# Properties predicted by machine learning for possibly hypothetical materials (not first-principles results)

compound & functional & remark & ideal work of separation (W$_{sep}$) [J m-2] \\
\hline
Na(110) [Im$\bar{3}$m]/Hf$_{5}$Ge$_{3}$(10$\bar{1}$0) [P6$_{3}$/mcm] junction & ML-r²SCAN+rVV10 & this method failed a lab check & 1.33 \\
TaON(111) [P2$_{1}$/c]/Bi$_{12}$SiO$_{20}$(100) [I23] junction & ML-r²SCAN+rVV10 & this method failed a lab check & 1.27 \\
CrSb(10$\bar{1}$0) [P6$_{3}$/mmc]/TaNi$_{3}$(100) [Pmmn] junction & ML-r²SCAN+rVV10 & this method failed a lab check & 2.87 \\
AgAlS$_{2}$(101) [I$\bar{4}$2d]/CaMg$_{2}$As$_{2}$(0001) [P$\bar{3}$m1] junction & ML-r²SCAN+rVV10 & this method failed a lab check & 0.94 \\